Calculated results with some random noise added

beta-Ga2O3, complex formed by In at the Ga position and Mg at the Ga position | approximate HSE06 | transition level below conduction band (0/-1) 3.25 eV
GaN, complex formed by Al at the Ga position and Mg at the Ga position | approximate HSE06 | transition level below conduction band (0/-1) 3.22 eV
AlN, complex formed by B at the Al position and an Al vacancy defect | approximate HSE06 (remark: B_Al–v_Al can rearrange into a lower defect) | transition level below conduction band (-2/-3) 2.56 eV
m-O2Zr, complex formed by La at the Zr position and Y at the Zr position | approximate HSE06 (remark: the host may rearrange around La_Zr–Y_Zr(+2); the host may rearrange around La_Zr–Y_Zr(+1)) | transition level below conduction band (+2/+1) 4.57 eV
HfO4Zr (space group Pc), complex formed by N at the O position and Y at the Hf position, an ordered alloy | approximate HSE06 | transition level below conduction band (0/-2) 3.63 eV
cassiterite (O2Sn), complex formed by Ga at the Sn position and an O vacancy defect | approximate HSE06 (remark: at or just beyond a band edge in HSE06) | transition level below conduction band (+1/0) 0.47 eV
cubic O3Y2 (space group Ia-3), complex formed by F at the O position and Hf at the Y position | approximate HSE06 | transition level below conduction band (0/-1) 0.11 eV